Surrogate-model predictions

Q: What does ML-estimated hybrid DFT (HSE06) give for a molybdenum–chromium defect pair (Mo_Hf–Cr_i) in m-hafnia?
A: The complex binding energy for Mo_Hf²⁺ + Cr_i³⁺ -> (Mo_Hf-Cr_i)⁵⁺ (isolated defects minus complex) is -1.19 eV.